Rough figures, taken from calculations and perturbed at random

approximate DFT-HSE06 predicts that Li on Zn's site next to Sn on Zn's site in wurtzite ZnO (space group P63mc) (remark: at or just beyond a band edge in HSE06) has a transition level ε(+/0) measured down from the CBM of -0.46 eV.